ML estimates for possibly hypothetical materials (not calculations).

When the 4H-SiC(000-1)/HfIr3 interface is calculated with ML-r2SCAN with HSE06 band edges (remark: this method failed a lab check), the electron Schottky barrier is 1.24 eV.